This document contains no calculations or measurements, only machine-learned estimates of what each named method would give. Some random noise has been added.

For Ce(001) in contact with TaSi₂(10-11) across an interface containing an amount of carbon equivalent to 1.50 ML (remark: this method has passed no lab check, and failed one on pairs that react), the work of separation (relaxed, with the impurity staying on whichever surface gives the lower energy) at the estimated r2SCAN+rVV10 level of theory is 2.28 J m⁻².
For reference, the estimated r2SCAN+rVV10 work of separation (relaxed separated slabs minus the joined interface, per unit area, with the impurity on its preferred side) for Sb(0001) bonded to RuB₂(110) with 1.3e15 atoms/cm² of carbon in between (remark: this method has passed no lab check, and failed one on pairs that react) is 0.6 J m⁻².
Within estimated r2SCAN meta-GGA, the separation energy per unit area (after relaxation, impurity kept on the side that minimizes the energy) for the Au(001)/TaN-ended Ta₂N(10-11) stack with chlorine at a coverage of 1/3 ML between the layers (remark: not checked against measurements) comes to 0.70 J m⁻².
Entry for Pb-ended PbTiO₃(100) covered first with 6.1 atoms/nm² of nitrogen and then with Cr(110) (remark: not checked against measurements): estimated r2SCAN meta-GGA interfacial work of separation (both surfaces relaxed, impurity retained by the one that binds it more strongly) = 0.71 J m⁻².
Property: work of adhesion (energy per area to part the interface into relaxed surfaces, leaving the impurity where the energy is lower); system: Os(0001) in contact with Nb₂O₅(110) across an interface containing nitrogen at an areal density of 6.8 nm^-2 (remark: not checked against measurements); estimated r2SCAN meta-GGA value: 0.7 J m⁻².
The interfacial work of separation obtained with estimated r2SCAN meta-GGA for Nb(110) deposited over 6.3 atoms of carbon per square nanometre on YB-ended YB₂(11-21) (remark: not checked against measurements) is 3.30 J m⁻².
When the W(110)/NaF(001) junction incorporating 0.67 ML of oxygen (remark: this method failed a lab check: a work of adhesion's change between two substrates) is treated with estimated r2SCAN+rVV10, the interfacial work of separation is about 0.5 J m⁻².
Applied to the Ir(111)/Ta₂O₅(111) interface with 0.62 ML of nitrogen (remark: not checked against measurements), estimated r2SCAN meta-GGA gives the relaxed work of separation (cost per unit area of detaching the film, with the impurity on the more favourable face) as about 0.47 J m⁻².
According to estimated r2SCAN+rVV10, the relaxed work of adhesion for Cr(110) in contact with baddeleyite-type HfO₂(111) across an interface containing an amount of magnesium equivalent to 1/4 ML (remark: this method failed a lab check: a work of adhesion's change between two substrates) equals 1.2 J m⁻².
The value we adopt for the estimated r2SCAN+rVV10 interfacial work of separation (both surfaces relaxed, impurity retained by the one that binds it more strongly) of the Nb(110)/Ta-ended Ta₂B(001) interface with aluminum at an areal density of 12.0 nm^-2 (remark: this method has passed no lab check, and failed one on pairs that react) is 4.1 J m⁻².
For an interface holding oxygen at 6.8 atoms per nm² between Pd(001) and SrMoO₃(110) (remark: this method has passed no lab check, and failed one on pairs that react), the estimated r2SCAN+rVV10 relaxed separation work (lower of the values for leaving the impurity on the film or on the substrate) is 0.8 J m⁻².
Turning to Pb(111) on AlPO₄(10-12) with a sheet density of 5.2e14 chlorine atoms per cm² where the two meet (remark: this method failed a lab check: a work of adhesion's change between two substrates), the estimated r2SCAN+rVV10 separation energy per unit area (after relaxation, impurity kept on the side that minimizes the energy) amounts to 0.46 J m⁻².
The relaxed work of separation (impurity left on the energetically preferred surface) obtained with estimated r2SCAN+rVV10 for a film of Pb(111) on Ti-ended Ti₅Si₃(10-11) with sulfur impurities at 1.2e15 cm⁻² at the interface (remark: this method has passed no lab check, and failed one on pairs that react) is 0.9 J m⁻².
What does estimated r2SCAN+rVV10 give for the impurity-modified work of separation of Ni(111) bonded to Ta-ended ε-TaN-type TaN(0001) with boron at 1/3 monolayer coverage in between (remark: this method has passed no lab check, and failed one on pairs that react)? about 5.6 J m⁻².
We report the estimated r2SCAN meta-GGA relaxed work of separation for Mg(0001) bonded to W-ended W₂B(001) with titanium at 3.8 atoms per nm² in between (remark: not checked against measurements) as 2.3 J m⁻².
Checked the estimated r2SCAN meta-GGA work of separation for the Pt(001)-on-SrF₂(111) interface carrying 13.0 boron atoms per square nanometre (remark: not checked against measurements) and got 0.3 J m⁻².
Estimated relaxed separation energy per unit area for CuAu(101) on Ta₂Si(112) with chlorine impurities at 1.1e15 cm⁻² between them (remark: not checked against measurements) (estimated r2SCAN meta-GGA): about 0.6 J m⁻².
